ML-r2SCAN+rVV10 gives the orthorhombic Ni₂Si(101)/hexagonal AlN(10-10) interface (remark: this method failed a lab check) a work of separation of 2.46 J/m². ML-r2SCAN+rVV10 gives the NbN(100)–monolayer MoSe₂ interface a unrelaxed work of separation of 1.05 J/m². ML-r2SCAN+rVV10 gives Fr₂Sr₁₀SiTe₅Se₈ in C2 a bulk modulus of 30.0 GPa. ML-r2SCAN+D3 predicts that amorphous Te₂₇Ge₆S₆₇ (remark: a learned potential made the glass) has a formation energy of 0.02 eV/atom. ML-r2SCAN with HSE06 band edges predicts that the Mn_Ca defect in CaTe₂O₅ in P2₁/c (remark: further charges may be stable) has a transition level above valence band (+1/0) of 1.88 eV. ML-HSE06+SOC predicts that the junction between MgSe₀.₁₈₇₅S₀.₈₁₂₅ and Ga₀.₃₇₅In₀.₆₂₅P on a (001) In₀.₃₇₅Al₀.₆₂₅As substrate (remark: this method failed a lab check) has an electron barrier from the first layer into the second of -0.72 eV. ML-r2SCAN predicts that MgCd₂InPt₄ in R-3m has a resistivity at 300 K of 6.3 μΩ cm. ML-r2SCAN predicts that Cu₅Al₂Si in Pbam has a shear modulus of 50 GPa.